Machine-learning estimates, not calculations

- 4H-SiC, Bi_Si substitution next to a silicon atom occupying a carbon site: ML-predicted HSE06 (remark: shallow levels aren't counted) +2/+1 level, VBM-referenced 0.08 eV